## triclinic In1 K3 O18 Sr3 Ta3 Y3 in P-1
ML-r2SCAN shifted to the HSE06 gap results
long-wavelength index of refraction: 1.92

## triclinic Cl8 H2 Na1 Pa1 in P-1
ML-r2SCAN+rVV10 shifted to the HSE06 gap results
long-wavelength index of refraction: 1.73

## monoclinic Cl7 H8 N2 Pa1 in P21/c
ML-r2SCAN shifted to the HSE06 gap + spin-orbit coupling results
long-wavelength index of refraction: 1.79

## orthorhombic Be1 O1 in Pmn21
ML-r2SCAN+rVV10 shifted to the HSE06 gap results
long-wavelength index of refraction: 1.68

## tetragonal Be4 Cu1 O5 in P42/mmc
ML-r2SCAN shifted to the HSE06 gap results
long-wavelength index of refraction: 1.80

## monoclinic Rh1 S3 Si1 in C2/m
ML-r2SCAN+rVV10 shifted to the HSE06 gap results
long-wavelength index of refraction: 2.90

## C6H4BrIO in P21/c
ML-r2SCAN+rVV10 shifted to the HSE06 gap results
long-wavelength index of refraction: 1.90

## triclinic Ba1 Co1 Hf6 La8 O26 in P1
ML-r2SCAN+U shifted to the HSE06 gap results
long-wavelength index of refraction: 2.04

## cubic F6 Fr2 Rb1 Y1 in Fm-3m
ML-r2SCAN shifted to the HSE06 gap results
long-wavelength index of refraction: 1.497

## K4NaBr5 in R-3m
ML-r2SCAN+rVV10 shifted to the HSE06 gap results
long-wavelength index of refraction: 1.63

## K5CoO4 in Pbca
ML-r2SCAN+U shifted to the HSE06 gap results
long-wavelength index of refraction: 1.72

## monoclinic C6H8MgN10S2 in P21/c
ML-r2SCAN+rVV10 shifted to the HSE06 gap results
long-wavelength index of refraction: 1.79

## KCrP2Se5Te2 in Pnma
ML-r2SCAN+rVV10 shifted to the HSE06 gap results
long-wavelength index of refraction: 2.78

## monoclinic Bi1 Cl3 Fr1 N1 O3 in P21/c
ML-r2SCAN shifted to the HSE06 gap results
long-wavelength index of refraction: 1.83

## Si8H19TeGaN in P-1
ML-r2SCAN+rVV10 shifted to the HSE06 gap results
long-wavelength index of refraction: 1.92

## monoclinic Co1 Cr2 Na1 O8 in C2/m
ML-r2SCAN shifted to the HSE06 gap results
long-wavelength index of refraction: 2.22

## Cs2Zn3S4 in Ibam
ML-r2SCAN shifted to the HSE06 gap + spin-orbit coupling results
long-wavelength index of refraction: 2.12

## Y2SiVN5 in Cmc21
ML-r2SCAN shifted to the HSE06 gap results
long-wavelength index of refraction: 2.81

## triclinic C14H18F2N6O6 in P-1
ML-r2SCAN+rVV10 shifted to the HSE06 gap results
long-wavelength index of refraction: 1.69

## orthorhombic Ca2 Cl1 Cs1 O7 V2 in Pma2
ML-r2SCAN+U shifted to the HSE06 gap results
long-wavelength index of refraction: 1.84

## orthorhombic F1 N1 Zr1 in Cmc21
ML-r2SCAN+rVV10 shifted to the HSE06 gap results
long-wavelength index of refraction: 2.30

## rhombohedral H5 N1 O3 V1 Zn2 in R32
ML-r2SCAN+rVV10 shifted to the HSE06 gap results
long-wavelength index of refraction: 1.75

## triclinic Au2 Cs4 F14 K2 Zr1 in P-1
ML-r2SCAN shifted to the HSE06 gap results
long-wavelength index of refraction: 1.572

## rhombohedral Ba3 Ra3 Rb2 Te14 in R-3m
ML-r2SCAN+rVV10 shifted to the HSE06 gap results
long-wavelength index of refraction: 2.79